Values estimated by a neural network for materials that may not exist:

| Formula | Theory | Remark | Formation energy [eV/atom] |
|---|---|---|---|
| non-crystalline Te-As-Ge (34 at.% As and 8 at.% Ge, balance Te) | ML-r2SCAN+rVV10 | a learned potential made the glass | 0.1 |
| non-crystalline SiON (34.4 at.% Si, 59 at.% O and 6.6 at.% N) | ML-r2SCAN+rVV10 | a learned potential made the glass | -2.7 |
| non-crystalline silicon titanium boron oxide (Si₀.₇₉Ti₀.₁₃B₀.₀₈O₁.₉₆) | ML-r2SCAN+rVV10 | a learned potential made the glass | -3.0 |
| amorphous Y82Ta18 oxide | ML-r2SCAN+rVV10 | a learned potential made the glass | -3.7 |
| non-crystalline silicon strontium barium oxide (Si₀.₆₈Sr₀.₂₉Ba₀.₀₃O₁.₆₈) | ML-r2SCAN+rVV10 | a learned potential made the glass | -3.1 |
| amorphous Si95N5 oxide | ML-r2SCAN+rVV10 | a learned potential made the glass | -2.9 |
| amorphous Si51Al49 oxynitride with 50% N | ML-r2SCAN+rVV10 | a learned potential made the glass | -2.1 |
| amorphous Sn40Zn39As21 oxide | ML-r2SCAN+rVV10 | a learned potential made the glass | -1.7 |
| non-crystalline tantalum lithium germanium oxide (Ta₀.₄₇Li₀.₂₇Ge₀.₂₆O₁.₈₃) | ML-r2SCAN+rVV10 | a learned potential made the glass | -2.6 |
| amorphous Co55Al34P11 oxide | ML-r2SCAN+rVV10 | a learned potential made the glass | -2.4 |
| non-crystalline ZrTiGeON (26.3 at.% Zr, 6.8 at.% Ti, 2.9 at.% Ge, 48 at.% O and 16 at.% N) | ML-r2SCAN+rVV10 | a learned potential made the glass | -3.0 |
| non-crystalline barium tungsten silicon titanium oxide (Ba₀.₅₃W₀.₂₈Si₀.₁₄Ti₀.₀₅O₁.₇₅) | ML-r2SCAN+rVV10 | a learned potential made the glass | -3.0 |
| non-crystalline silicon calcium phosphorus oxide (Si₀.₈₁Ca₀.₁₅P₀.₀₄O₁.₈₇) | ML-r2SCAN+rVV10 | a learned potential made the glass | -3.0 |
| non-crystalline gallium titanium tantalum oxide (Ga₀.₄₁Ti₀.₄₁Ta₀.₁₈O₁.₈₈₅) | ML-r2SCAN+rVV10 | a learned potential made the glass | -2.8 |
| a-Co-Ni-Si (12 at.% Ni and 11 at.% Si, balance Co) | ML-r2SCAN | a learned potential made the glass | 0.0 |
| amorphous Ge41Sb32Se27 | ML-r2SCAN+rVV10 | a learned potential made the glass | 0.0 |